# Predictions of a model fitted to DFT for known or invented materials

Within ML-DFT (r2SCAN), CaMg2Sc2N4 (No. 8) (temperature: 300 K) is found to have a median mean free path of heat carriers of 30.4 nm.
Al4MnO7 (No. 31) (temperature: 300 K) was studied in ML-DFT (r2SCAN), where its median mean free path of heat carriers equals 72 nm.
Within ML-DFT (r2SCAN), ZnB4O6F2 (No. 2) (temperature: 300 K) is found to have a median mean free path of heat carriers of 4.2 nm.
Ba2CdSbP (No. 11) (temperature: 300 K) was studied in ML-r2SCAN+rVV10, where its median mean free path of heat carriers equals 19.9 nm.
ScPtSb (No. 216) (temperature: 300 K) was studied in ML-DFT (r2SCAN), where its median mean free path of heat carriers equals 86 nm.
Ca4Te3S (Pm-3m) (at 300 K) was studied in ML-DFT (r2SCAN), where its median mean free path of heat carriers equals 50 nm.
Within ML-r2SCAN+U, BAlO3 (Pna21) (at 300 K) is found to have a median mean free path of heat carriers of 37 nm.
Within ML-r2SCAN+rVV10, SnCd7Te8 (No. 216) (temperature: 300 K) is found to have a median mean free path of heat carriers of 35.4 nm.
Within ML-DFT (r2SCAN), SrSb2O6 (P-31m) (at 300 K) is found to have a median mean free path of heat carriers of 36.0 nm.
Within ML-r2SCAN+U, La2MgMnO6 (No. 14) (temperature: 300 K) is found to have a median mean free path of heat carriers of 56 nm.
NaTmFe2O6 (P-1) (at 300 K) was studied in ML-r2SCAN+U, where its median mean free path of heat carriers equals 18.8 nm.
Within ML-r2SCAN+U, MnRu2O6 (C2/c) (at 300 K) is found to have a median mean free path of heat carriers of 49 nm.
CaTi6O13 (No. 2) (temperature: 300 K) was studied in ML-DFT (r2SCAN), where its median mean free path of heat carriers equals 15.9 nm.
Within ML-DFT (r2SCAN), La3LuO6 (No. 36) (temperature: 300 K) is found to have a median mean free path of heat carriers of 44 nm.
Ba2SrSi6HgN2O13 (No. 62) (temperature: 300 K) was studied in ML-DFT (r2SCAN), where its median mean free path of heat carriers equals 13.2 nm.
Cs2TiO3 (Cmce) (at 300 K) was studied in ML-DFT (r2SCAN), where its median mean free path of heat carriers equals 6.0 nm.
Within ML-r2SCAN+U, GdMnSbO6 (No. 149) (temperature: 300 K) is found to have a median mean free path of heat carriers of 49 nm.
Within ML-DFT (r2SCAN), Lu3FeAlS7 (No. 173) (temperature: 300 K) is found to have a median mean free path of heat carriers of 14.0 nm.
Within ML-DFT (r2SCAN), LiYbSiO4 (No. 62) (temperature: 300 K) is found to have a median mean free path of heat carriers of 32.0 nm.
Ba2Be2Sb2O (P63/mmc) (at 300 K) was studied in ML-r2SCAN+rVV10, where its median mean free path of heat carriers equals 32.9 nm.
PtTe2O4 (No. 14) (temperature: 300 K) was studied in ML-DFT (r2SCAN), where its median mean free path of heat carriers equals 31.5 nm.
Within ML-DFT (r2SCAN), Y2TiO5 (No. 36) (temperature: 300 K) is found to have a median mean free path of heat carriers of 47 nm.
SrCo2P2 (No. 139) (temperature: 300 K) was studied in ML-DFT (r2SCAN), where its median mean free path of heat carriers equals 26.6 nm.
Sr3Ca3HfSe8 (No. 146) (temperature: 300 K) was studied in ML-DFT (r2SCAN), where its median mean free path of heat carriers equals 33.4 nm.
Within ML-DFT (r2SCAN), Sr6CdZr(BO3)6 (No. 148) (temperature: 300 K) is found to have a median mean free path of heat carriers of 15.3 nm.
Within ML-DFT (r2SCAN), Mg2VSbO6 (No. 146) (temperature: 300 K) is found to have a median mean free path of heat carriers of 56 nm.
Sm3(AlO3)S3 (No. 2) (temperature: 300 K) was studied in ML-DFT (r2SCAN), where its median mean free path of heat carriers equals 50 nm.
La6Ti3Ga3Ni3Te2S16 (No. 15) (temperature: 300 K) was studied in ML-DFT (r2SCAN), where its median mean free path of heat carriers equals 32.0 nm.
Cd2SbSe2SO (No. 5) (temperature: 300 K) was studied in ML-r2SCAN+rVV10, where its median mean free path of heat carriers equals 21.2 nm.
Tl6WO6 (No. 156) (temperature: 300 K) was studied in ML-DFT (r2SCAN), where its median mean free path of heat carriers equals 8.8 nm.
Gd2OS2 (No. 62) (temperature: 300 K) was studied in ML-DFT (r2SCAN), where its median mean free path of heat carriers equals 37 nm.
Within ML-DFT (r2SCAN), Gd3MgInS7 (No. 173) (temperature: 300 K) is found to have a median mean free path of heat carriers of 32.5 nm.